Surrogate-model predictions

* zinc oxide (ZnO), complex formed by a H interstitial and B at the Zn position: ML-HSE06 binding energy Eb for p-type limit, EF = Ev (> 0 is attractive) 0.05 eV
* 4H-SiC in P63mc, As on Si's site next to interstitial Cr: ML-HSE06 binding energy Eb for neutral pair from neutral constituents (> 0 is attractive) 0.9 eV
* monoclinic HfO2, B–F complex (B_{Hf}–F_{i}): ML-predicted HSE06 binding energy Eb for (B_{Hf}–F_{i})⁰ formed from B_{Hf}⁰ + F_{i}⁰ (> 0 is attractive) 1.84 eV
* GaN, Al–As complex (Al_{Ga}–As_{Ga}): ML-HSE06 binding energy Eb for (Al_{Ga}–As_{Ga})⁺² formed from Al_{Ga}⁰ + As_{Ga}⁺² (> 0 is attractive) -0.03 eV
* 2H-MoS2 in P6_3/mmc, vacancy–Mn complex (Vac_{S}–Mn_{i}): ML-estimated HSE06 binding energy Eb for neutral pair from neutral constituents (> 0 is attractive) 2.99 eV